# Values estimated by a neural network for real and hypothetical materials

tetragonal Ge₄La₄NiPt [P4/mbm] | ML-HSE06 | estimated electronic band gap: 0.00 eV
orthorhombic H₂₄PtC₈Se₇N₁₆ [Cmc2₁] | ML-HSE06 | estimated electronic band gap: 1.80 eV
Mg3Rh2H12 [P6322] | ML-HSE06 | estimated electronic band gap: 3.83 eV
orthorhombic KTe₅TiU [Pmma] | ML-HSE06 | estimated electronic band gap: 0.00 eV